{"compound": "Zr3Sr2O8", "space_group": "C2/m", "system": "Co_Zr", "method": "ML-r2SCAN with HSE06 band edges", "remark": "further charges may be stable", "transition level above valence band (+1/0) [eV]": 1.20}
{"compound": "Rh7Sb4S4", "space_group": "C2/m", "method": "ML-r²SCAN", "plasma frequency [eV]": 2.05}